Estimated by a model fitted to DFT

trirutile-type Bi<sub>2</sub>MgO<sub>6</sub>(110)/scheelite HfGeO<sub>4</sub>(112) junction
functional: ML-estimated r2SCAN+rVV10
work per unit area to separate the interface into two free surfaces: 1.52 J m⁻²

P63/mmc Sr(0001) on Pnma PdGe(011)
functional: ML-estimated r2SCAN+rVV10
work per unit area to separate the interface into two free surfaces: 2.17 J m⁻²

Fm-3m Ni(110) on P63/mmc Os(10-11)
functional: ML-estimated r2SCAN+rVV10
work per unit area to separate the interface into two free surfaces: 5.3 J m⁻²

Pm-3m TmTl(111) on Fm-3m ErSb(100)
functional: ML-estimated r2SCAN+rVV10
work per unit area to separate the interface into two free surfaces: 1.48 J m⁻²

orthorhombic ZrGe<sub>2</sub>(021)/Mn5Si3-type Ti<sub>5</sub>Si<sub>3</sub>(10-11) junction
functional: ML-estimated r2SCAN+rVV10
work per unit area to separate the interface into two free surfaces: 3.03 J m⁻²

P4/nmm PrOI(001) on Pa-3 RuSe2(100)
functional: ML-estimated r2SCAN+rVV10
work per unit area to separate the interface into two free surfaces: 0.56 J m⁻²

Pm-3m FeCo(110) on I-43m Li3NbO4(110)
functional: ML-estimated r2SCAN+rVV10
remark: this method failed a lab check: work of separation
work per unit area to separate the interface into two free surfaces: 1.12 J m⁻²

rutile-type RuO<sub>2</sub>(100)/monoclinic HfSe<sub>3</sub>(001) junction
functional: ML-estimated r2SCAN+rVV10
remark: this method failed a lab check: work of separation
work per unit area to separate the interface into two free surfaces: 0.32 J m⁻²

rhombohedral BaGeF<sub>6</sub>(10-10)/orthorhombic MgSiN<sub>2</sub>(010) junction
functional: ML-estimated r2SCAN+rVV10
work per unit area to separate the interface into two free surfaces: 0.78 J m⁻²

face-centered cubic Th(110)/monoclinic ScNbO<sub>4</sub>(110) junction
functional: ML-estimated r2SCAN+rVV10
remark: this method failed a lab check: work of separation
work per unit area to separate the interface into two free surfaces: 2.55 J m⁻²

orthorhombic BaZnF<sub>4</sub>(010)/tetragonal AgInS<sub>2</sub>(110) junction
functional: ML-estimated r2SCAN+rVV10
work per unit area to separate the interface into two free surfaces: 0.62 J m⁻²

I222 Ag2BaSnSe4(001) on C2/c LuNbO4(010)
functional: ML-estimated r2SCAN+rVV10
work per unit area to separate the interface into two free surfaces: 0.45 J m⁻²